Estimates, from a fitted model

# ML-estimated fundamental band gap [eV]; ML-estimated volume per atom [Å^3]; ML-estimated Debye temperature [K]
Gd(CsS)3: 3.40 37.0 152
CuIr0.8Pt1.2Se4 (Fd-3m): 0.40 19.70 210
Ba0.96Ca0.05AgSb: 0.75 30.7 219
CoPH4Br3: 2.99 17.16 196
ZnC0.75Ge0.25N2: 3.81 13.00 387
Ar0.8Al0.2: 6.75 35.1 149
BaBr2O4: 3.31 18.83 198
Na0.94Cs0.06TbS2: 3.65 23.4 301
SmB0.5Ho0.5S3: 2.19 20.6 290
GaKS2: 3.65 24.9 249
Mn2Ru0.9Ti0.1O4: 1.55 11.42 414
Cu1.05Zn1.95InS4: 2.04 20.4 309
ScBeCuS3: 1.91 16.58 379
CeCsO2: 3.04 21.0 262
Al1.88In0.12O3: 7.24 9.21 846
Ba2K6PbS7: 2.35 31.1 206
KTa0.6Sb0.4O3: 3.79 13.70 488
Ag0.44Pb0.56S0.2Se0.35Te0.45: 0.40 27.1 137
O3SmTb: 4.99 14.54 398
Cd2CeIn4Se11Tb: 1.48 27.0 193
Al0.83Ga0.17P: 2.46 20.4 505
Cd0.8Al0.42In1.68Ag0.1Te4: 1.25 33.9 166
Sc0.3In0.7N: 2.09 14.19 435
Ru0.1Mo0.9O2: 0.85 11.04 547